Estimates, from a fitted model

ML-estimated band gap [electron-volts]:
Sr0.4Ba0.6AlSiH (P3m1) 0.62
MgSnP2 1.9
Cs2AgBiI2Br3.97Cl0.03 2.2
Te6Cl1.7Br0.3O11 3.5
ordered LiSn0.5Ge0.5S2 2.4
Dy4Si2Cu3O7 2.2
BaAg2SnSe2S2 1.6
Fe0.43Cu0.57Al2O4 2.3